Estimates for ideal, clean interfaces

According to ML-predicted r2SCAN+rVV10, P-3m1 Ho2O2Se(0001) on P42/mnm GeO2(101) has a separation work of 1.52 J m-2.

At the ML-predicted r2SCAN+rVV10 level, the RhSi (100)/tetragonal BaTiO3 (100) interface (remark: this method failed a lab check: work of separation) shows a separation work of 1.56 J m-2.

According to ML-predicted r2SCAN+rVV10, Cmcm CaAg(111) on Pm-3m ErMg(100) has a separation work of 1.64 J m-2.

At the ML-predicted r2SCAN+rVV10 level, Sc(0001) on ZnWO4(010) (wolframite structure) (remark: this method failed a lab check: a work of adhesion's change between two substrates) shows an ideal work of separation (W_sep) of 3.27 J m-2.

At the ML-predicted r2SCAN+rVV10 level, the Ni3Sn4 (100)/Pd (110) interface shows a separation work of 3.67 J m-2.

At the ML-predicted r2SCAN+rVV10 level, P63/mmc Hf(10-11) on P21/m HfTe3(001) shows a separation work of 2.28 J m-2.

According to ML-predicted r2SCAN+rVV10, Fm-3m Au(110) on P63/mmc Mg(0001) has a separation work of 2.56 J m-2.

According to ML-predicted r2SCAN+rVV10, Pm-3m HoTl(100) on Fm-3m AgCl(100) (remark: this method failed a lab check: work of separation) has a separation work of 2.14 J m-2.

At the ML-predicted r2SCAN+rVV10 level, the Pd7Se4 (110)/TcP3 (100) interface (remark: this method failed a lab check: work of separation) shows a separation work of 2.33 J m-2.

According to ML-predicted r2SCAN+rVV10, I4/mcm Mo5Si3(110) on P-4m2 AlInAs2(100) [zincblende (110)] (remark: this method failed a lab check: work of separation) has a separation work of 2.42 J m-2.

At the ML-predicted r2SCAN+rVV10 level, R-3m PdCoO2(01-15) on P4mm PbTiO3(100) (remark: this method failed a lab check: work of separation) shows a separation work of 1.62 J m-2.

According to ML-predicted r2SCAN+rVV10, the HfSe2 (0001)/rhombohedral MoS2 (0001) interface has a separation work of 0.28 J m-2.

According to ML-predicted r2SCAN+rVV10, the PtSe2 (0001)/SrZnO2 (101) interface (remark: this method failed a lab check: work of separation) has a separation work of 0.54 J m-2.

At the ML-predicted r2SCAN+rVV10 level, the MoP (10-11)/Ru (10-10) interface shows a separation work of 5.3 J m-2.

At the ML-predicted r2SCAN+rVV10 level, the CrO2 (101)/Pd3Te2 (010) interface shows a separation work of 1.15 J m-2.

At the ML-predicted r2SCAN+rVV10 level, the HoTl (110)/InGa3N4 (010) [wurtzite (11-20)] interface (remark: this method failed a lab check: work of separation) shows a separation work of 2.24 J m-2.

At the ML-predicted r2SCAN+rVV10 level, the rhombohedral LaAlO3 (01-12)/Bi2In4S9 (001) interface shows a separation work of 0.93 J m-2.

According to ML-predicted r2SCAN+rVV10, the ZrMo2 (100)/IrO2 (100) interface has a separation work of 6.12 J m-2.

At the ML-predicted r2SCAN+rVV10 level, the cubic GeTe (110)/Bi2O2Se (103) interface shows a separation work of 0.61 J m-2.

According to ML-predicted r2SCAN+rVV10, the Mo2N (101)/BP (110) interface (remark: this method failed a lab check: work of separation) has a separation work of 3.75 J m-2.

At the ML-predicted r2SCAN+rVV10 level, the ScRh3 (111)/YPt2 (111) interface shows a separation work of 3.93 J m-2.

At the ML-predicted r2SCAN+rVV10 level, Pm-3m ScPt3(111) on P63/mmc Zr(0001) shows a separation work of 4.69 J m-2.

According to ML-predicted r2SCAN+rVV10, the Zr5Ge3 (0001)/WSi2 (110) interface has a separation work of 3.53 J m-2.

At the ML-predicted r2SCAN+rVV10 level, the RuAl (110)/CaMg2N2 (0001) interface (remark: this method failed a lab check: work of separation) shows a separation work of 1.64 J m-2.